{"formula": "C-doped Ru at 500 K", "xc": "ML-DFT (r2SCAN)", "free energy of solute segregation to grain boundaries [eV]": -1.09}
{"formula": "Re-doped Cu at 450 K", "xc": "ML-DFT (r2SCAN)", "free energy of solute segregation to grain boundaries [eV]": -0.27}
{"formula": "Se-doped Cu at 500 K", "xc": "ML-DFT (r2SCAN)", "free energy of solute segregation to grain boundaries [eV]": -0.83}
{"formula": "Hf in Al at 800 K", "xc": "ML-DFT (r2SCAN)", "free energy of solute segregation to grain boundaries [eV]": -0.32}
{"formula": "Sb-doped Co at 450 K", "xc": "ML-DFT (r2SCAN)", "free energy of solute segregation to grain boundaries [eV]": -0.69}
{"formula": "Cr-doped Mo at 900 K", "xc": "ML-DFT (r2SCAN)", "free energy of solute segregation to grain boundaries [eV]": -0.37}
{"formula": "P-doped Mo at 850 K", "xc": "ML-DFT (r2SCAN)", "free energy of solute segregation to grain boundaries [eV]": -1.76}
{"formula": "Mg-doped W at 400 K", "xc": "ML-DFT (r2SCAN)", "free energy of solute segregation to grain boundaries [eV]": -0.85}
{"formula": "P-doped Cu at 550 K", "xc": "ML-DFT (r2SCAN)", "free energy of solute segregation to grain boundaries [eV]": -0.87}
{"formula": "Cd in Pt at 850 K", "xc": "ML-DFT (r2SCAN)", "free energy of solute segregation to grain boundaries [eV]": -0.18}
{"formula": "Sn-doped Ta at 450 K", "xc": "ML-DFT (r2SCAN)", "free energy of solute segregation to grain boundaries [eV]": -0.46}
{"formula": "Be in Cu at 500 K", "xc": "ML-DFT (r2SCAN)", "free energy of solute segregation to grain boundaries [eV]": -0.41}
{"formula": "Ga in Ru at 650 K", "xc": "ML-DFT (r2SCAN)", "free energy of solute segregation to grain boundaries [eV]": -0.53}
{"formula": "In-doped Au at 750 K", "xc": "ML-DFT (r2SCAN)", "free energy of solute segregation to grain boundaries [eV]": -0.24}
{"formula": "Li-doped Ag at 700 K", "xc": "ML-DFT (r2SCAN)", "free energy of solute segregation to grain boundaries [eV]": -0.09}
{"formula": "Mo in Co at 600 K", "xc": "ML-DFT (r2SCAN)", "free energy of solute segregation to grain boundaries [eV]": -0.28}